Estimated by a model fitted to DFT

Q: What does surrogate HSE06 give for the (As_Ge–Fe_i) defect complex in diamond-cubic Ge (Fd-3m) (remark: shallow levels aren't counted)?
A: The E(+/2+) - E_VBM is 0.15 eV.